Surrogate-model predictions

surrogate HSE run on Si, Si vacancy adjacent to interstitial Ni finished: pairing energy ((V_Si-Ni_i)^• from V_Si^• + Ni_i^×, energy cost of separating the pair) = 1.3 eV
surrogate HSE run on monoclinic InGaZnO4 (P2/m), Li replacing In adjacent to W replacing Zn, an ordered alloy finished: pairing energy (neutral defects, energy cost of separating the pair) = 5.33 eV